crystalline Hf3AlN4 gate electrode on Al2O3 | ML-r²SCAN (remark: a learned potential made the glass) | W_sep (unrelaxed) 1.60 J/m²
AlNdS3 in R3c | ML-HSE06 (remark: 4f levels left out) | estimated bandgap energy 2.72 eV
Cd2CuNi3O6 in Imma | ML-r2SCAN+U | E_form -1.15 eV atom⁻¹
ScP3O9 in Cc, P migration by the vacancy mechanism, charge: 3, path: the easiest | ML-r2SCAN on a learned potential's paths | migration energy ΔE_m 1.96 eV
R-3m Bi2Se3(0001) on Fm-3m PbSe(110) | ML-r2SCAN+rVV10 with HSE06 band edges | VBO (Bi2Se3 − PbSe) -1.06 eV
NbH2 contact on Cd2SeTe (001) | ML-r²SCAN | interfacial energy 0.83 J/m²
Zr16Cd6Fe9Ir3 in Fmmm | ML-r²SCAN | B_0 114 GPa
Ba10CaLaSb2 in I-43m | ML-r²SCAN | estimated bandgap energy 0.00 eV
ordered PtGe0.5Si0.5 in Pmc21 | ML-r²SCAN | E_form -0.57 eV atom⁻¹
Ir (001) in contact with W2B (101) | ML-r2SCAN+rVV10 (remark: this method failed a lab check) | ideal work of separation (W_sep) 6.01 J/m²
(Sc2O3)0.4(SiO2)0.571(La2O3)0.029 glass | an ML model of a learned potential | specific mass 3.34 g/cc
Na6Ti3SeS8 in Pm, O on S's site | ML-HSE06 (remark: further charges may be stable) | acceptor ionization energy (0/-1) 2.55 eV
(113)-oriented Cl2InLi3Se2 surface in P-4m2 | ML-r2SCAN+rVV10 | surface energy per unit area 0.49 J/m²
Al0.875Ga0.125As0.6875P0.3125/GaAs on GaAs(001) | ML-HSE06 with spin–orbit coupling (remark: this method failed a lab check) | VBO (Al0.875Ga0.125As0.6875P0.3125 − GaAs) -0.62 eV
cubic ScF3 (110) grown on orthorhombic Zn2SnO4 (001) [spinel (100)] | ML-r2SCAN+rVV10 (remark: this method failed a lab check) | separation work 1.22 J/m²
amorphous C92H8 at 3.464 g/cm³ | ML-r2SCAN+rVV10 (remark: a learned potential made the glass) | formation energy per atom 0.54 eV atom⁻¹
magnesium bismuthide in R-3 | ML-r²SCAN | effective mass of electrons 0.116 mₑ
manganese in aluminum at 400 K | ML-r²SCAN | grain boundary segregation free energy -0.10 eV
Sr3Al gate electrode on SiO2 | ML-r²SCAN (remark: a learned potential made the glass) | W_sep (unrelaxed) 2.85 J/m²
Bi2Cd3Cl3O6Sc in P-1 | ML-r2SCAN+rVV10 | E_form -1.80 eV atom⁻¹
BNdO7Ti2 in P21 | ML-r²SCAN | shear modulus 73 GPa
TaW6N8 in P63/mmc | ML-r²SCAN | ρ(300 K) 58 μΩ cm
Ag4Mn in I41md, (211) surface | ML-r2SCAN+rVV10 | surface energy per unit area 1.38 J/m²
BaZr0.5Ti0.5O3/Ba0.5Ca0.5Hf0.5Ti0.5O3 heterojunction, (001) orientation, at the in-plane lattice constant of SrHf0.75Ti0.25O3 | an ML model of a dielectric-dependent hybrid with spin–orbit coupling (remark: this method failed a lab check) | VBO (BaZr0.5Ti0.5O3 − Ba0.5Ca0.5Hf0.5Ti0.5O3) 0.11 eV